CoAs2O6 [P42/mnm], neutral As vacancy, As-rich; ML-r2SCAN+U; defect formation enthalpy ΔH$_{f}$ 7.71 eV